Estimates for ideal, clean interfaces

1. CrB-type NiB (111)/tetragonal Y₂BiO₂ (101): ML-r2SCAN+rVV10 interfacial work of separation 1.5 J m⁻²
2. tetragonal Ta₂Si (112)/cubic ScAl₃ (111): ML-r2SCAN+rVV10 interfacial work of separation 3.3 J m⁻²